Predictions of a model fitted to DFT:

We ran ML-DFT (r2SCAN) on NbO5Si in P4/n, no. 85 (temperature: 300 K) and found that its phonon frequency at which cumulative κ_lat reaches 50% of the total is 77.6 cm^-1.
We ran ML-r2SCAN+rVV10 on LuScSe2Te2 in C2/c, no. 15 (temperature: 300 K) and found that its phonon frequency at which cumulative κ_lat reaches 50% of the total is 35.4 cm^-1.
We ran ML-r2SCAN+rVV10 on TlPSe2S2 in C2/m (at 300 K) and found that its phonon frequency at which cumulative κ_lat reaches 50% of the total is 23.8 cm^-1.
We ran ML-DFT (r2SCAN) on F5InNi in R-3m, no. 166 (temperature: 300 K) and found that its phonon frequency at which cumulative κ_lat reaches 50% of the total is 61.1 cm^-1.